ML-r2SCAN+rVV10 predicts that amorphous Si80Al15Mg5 oxide (remark: a learned potential made the glass) has a density of 2.32 g/cm3.
ML-r2SCAN+rVV10 predicts that amorphous Al17.4Hf11.6Zr7.2O63.8 (remark: a learned potential made the glass) has a density of 6.05 g/cm3.
ML-r2SCAN+rVV10 predicts that amorphous Zn39.2Ga5.7Al2.9O52.2 (remark: a learned potential made the glass) has a density of 5.29 g/cm3.
ML-r2SCAN+rVV10 gives amorphous Y58Zr28La14 oxide (remark: a learned potential made the glass) a density of 5.39 g/cm3.
ML-r2SCAN+rVV10 gives amorphous Zr74Y21Nb5 oxide (remark: a learned potential made the glass) a density of 5.44 g/cm3.
ML-r2SCAN+rVV10 predicts that amorphous Si21.2Al12Zr2.1O64.7 (remark: a learned potential made the glass) has a density of 2.60 g/cm3.
ML-r2SCAN+rVV10 gives amorphous germanium-arsenic-selenium-sulfur (19 at.% Ge, 31 at.% As, 40 at.% Se and 10 at.% S) (remark: a learned potential made the glass) a density of 4.20 g/cm3.
ML-r2SCAN+rVV10 predicts that amorphous Si35.51Pb0.72O47.83N15.94 (remark: a learned potential made the glass) has a density of 2.58 g/cm3.
ML-r2SCAN+rVV10 predicts that amorphous hafnium-tellurium-selenium (22 at.% Hf, 13 at.% Te and 65 at.% Se) (remark: a learned potential made the glass) has a density of 6.45 g/cm3.
ML-DFT (r2SCAN) predicts that gold-copper-lanthanum-phosphorus glass (38 at.% Au, 32 at.% Cu, 20 at.% La and 10 at.% P) (remark: a learned potential made the glass) has a density of 10.83 g/cm3.
ML-r2SCAN+rVV10 predicts that amorphous B27.4Si12.3O49.4N10.9 (remark: a learned potential made the glass) has a density of 2.05 g/cm3.
ML-r2SCAN+rVV10 predicts that amorphous B9Si10S81 (remark: a learned potential made the glass) has a density of 2.05 g/cm3.
ML-r2SCAN+rVV10 predicts that amorphous La25.7Ta9.2Ba1.8O63.3 (remark: a learned potential made the glass) has a density of 6.76 g/cm3.
ML-r2SCAN+rVV10 gives amorphous Si13.2Lu11.8Nb8.8O66.2 (remark: a learned potential made the glass) a density of 5.18 g/cm3.
ML-r2SCAN+rVV10 gives amorphous barium-tellurium-selenium-sulfur (30 at.% Ba, 42 at.% Te, 18 at.% Se and 10 at.% S) (remark: a learned potential made the glass) a density of 5.24 g/cm3.
ML-r2SCAN+rVV10 gives amorphous Ga16.4Ge11.5P7O65.1 (remark: a learned potential made the glass) a density of 3.97 g/cm3.
ML-r2SCAN+rVV10 gives amorphous Ta77P23 oxide (remark: a learned potential made the glass) a density of 6.22 g/cm3.
ML-DFT (r2SCAN) gives hafnium-copper-silicon glass (64 at.% Hf, 23 at.% Cu and 13 at.% Si) (remark: a learned potential made the glass) a density of 12.27 g/cm3.
ML-r2SCAN+rVV10 gives amorphous B12.9Al12.5Y8.3Sr7.9O58.4 (remark: a learned potential made the glass) a density of 3.63 g/cm3.
ML-r2SCAN+rVV10 predicts that amorphous Ti25.9Pb6.4Si3.2O64.5 (remark: a learned potential made the glass) has a density of 4.79 g/cm3.
ML-r2SCAN+rVV10 gives amorphous Ba41.5Bi3.9La2.9O51.7 (remark: a learned potential made the glass) a density of 5.75 g/cm3.
ML-r2SCAN+rVV10 predicts that amorphous Zr18.4Hf9.9Mg3.9Si3.2O60.1N4.5 (remark: a learned potential made the glass) has a density of 6.26 g/cm3.
ML-r2SCAN+rVV10 predicts that amorphous germanium-tellurium-selenium (19 at.% Ge, 52 at.% Te and 29 at.% Se) (remark: a learned potential made the glass) has a density of 5.03 g/cm3.
ML-r2SCAN+rVV10 gives amorphous strontium-germanium-sulfur (59 at.% Sr, 23 at.% Ge and 18 at.% S) (remark: a learned potential made the glass) a density of 3.86 g/cm3.